Values estimated by a neural network for possibly hypothetical materials (not first-principles results):

When Ba6Hf4Se7S7 (#15) is calculated with ML-r²SCAN shifted to the HSE06 gap, the real part of the refractive index for E ∥ c at 589 nm is 2.88.